Surrogate-model predictions

{"formula": "β-Ga2O3", "sg": "C2/m", "case": "Ag on Ga's site next to Ag on Ga's site", "xc": "ML-HSE06", "complex binding energy, Ag_Ga(-1) + Ag_Ga(-1) → Ag_Ga–Ag_Ga(-2) [eV]": 0.25}